A fitted model's guesses for real and hypothetical materials (not first-principles results)

Compound; Space group; Case; Method; Remark; Result
C16H22STi; P2/m; -; ML-r2SCAN and r2SCAN+rVV10; -; static relative permittivity 4.20
Ca2CoO6S; P21/c; -; ML-r2SCAN+U and HSE06; -; ε_∞ 3.52
(201) cupric molybdate surface; I41/amd; from the bulk band edges; ML-DFT-HSE06; -; VBM depth below vacuum 8.78 eV
Cl3La2Sb; Pmm2; -; ML-r2SCAN+rVV10, quasi-harmonic to first order; -; mean linear thermal expansion coefficient at 300 K from r2SCAN 14.5 ppm/°C
Ba3O7Ti2; Fmm2; O self-interstitial (O_i); ML-r2SCAN with HSE06 band edges; further charges may be stable; (+/0) charge transition level above the VBM 0.93 eV
amorphous Bi61Al21Sc18 oxide; -; -; ML-r2SCAN+rVV10; a learned potential made the glass; ρ 7.02 g/cm³
I11Mn2Rb7; C2; -; ML-r2SCAN+U+rVV10; -; estimated bandgap 3.72 eV
non-crystalline B0.42In0.31Hf0.27O1.635; -; -; ML-r2SCAN+rVV10; a learned potential made the glass; Young modulus 96 GPa
P-62m SrP(10-10) on I-42d CuPN2(101); -; -; ML-r2SCAN+rVV10; this method failed a lab check; interface separation energy 2.38 J/m^2
I-4 Ni3P(110) on Ibam Ba2ZnSb2(010); -; -; ML-r2SCAN+rVV10 with HSE06 band edges; this method failed a lab check; electron Schottky barrier 0.30 eV
Cd2Ti3O8; C2/m; neutral O vacancy, O-rich; ML-DFT-HSE06; -; defect formation enthalpy ΔH_f 4.53 eV
Bi2SrZn2; P-3m1; -; ML-r2SCAN+rVV10; -; electron effective mass m* 0.111 mₑ
Ni2O4Zr; P4/mmm; neutral O vacancy (VO), O-rich; ML-DFT-r2SCAN; -; defect formation enthalpy ΔH_f 4.26 eV
Be4As2Te; I-4m2; (100) surface, from the bulk band edges; ML-DFT-HSE06; -; VBM depth below vacuum 5.14 eV
elemental bismuth; R-3m; dilute Cr impurity; ML-r2SCAN+rVV10; -; dissolution energy from the elemental solute 1.63 eV
InY2Ni2; P4/mbm; -; ML-DFT-r2SCAN; -; plasma frequency ω_p 3.70 eV